These notes report only estimates from a machine-learned model of what the named methods would give, not calculations or measurements. Some random noise has been added.

With the surrogate r2SCAN+rVV10 functional, the relaxed separation work (lower of the values for leaving the impurity on the film or on the substrate) for an interface holding a sheet density of 1.2e15 Cl atoms per cm² between Mg(0001) and B-ended aluminium diboride-type MgB2(0001) (remark: this method has passed no lab check, and failed one on pairs that react) works out to about 2.65 J/m².
For one Fe atom in place of a host Ti atom in the first coordination shell of a single B atom replacing Ti in rutile TiO2 (remark: all defects neutral), surrogate HSE06 gives the pairwise binding energy as 0.7 eV.
Question: For an extra O atom between lattice sites with the Fe_Ge substitutional defect as its nearest neighbour in germanium, what is the binding energy (energy released when two neutral defects form a neutral pair) in surrogate HSE06? Answer: about 0.40 eV.
Modelling the amorphous Y0.9Hf0.1O1.55/SiGe3(001) heterointerface hosting one Ga atom in place of a host Si atom (remark: an idealized interface; a learned potential made the glass) with surrogate r2SCAN, one finds that the minimum segregation energy (interface minus semiconductor interior, at the most favourable site) is 0.2 eV.
Within surrogate HSE06, the interstitial-to-cluster binding energy for the complex formed when interstitial Mo joins a cluster of three Te substituted next to a vacancy in Si (remark: all defects neutral) comes to about 1.4 eV.
Estimated interfacial work of separation (both surfaces relaxed, impurity retained by the one that binds it more strongly) for the In(101)/fluorite-type BaF2(111) interface with 9.1e14 atoms/cm² of S (remark: not checked against measurements) (surrogate r2SCAN): 0.3 J/m².
Our surrogate HSE06 estimate of the neutral binding energy (referenced to the two isolated neutral defects, positive if pairing is favoured) for a complex of the Cl interstitial and one Cl atom in an interstitial position at nearest-neighbour separation in Ge is about 0.1 eV.
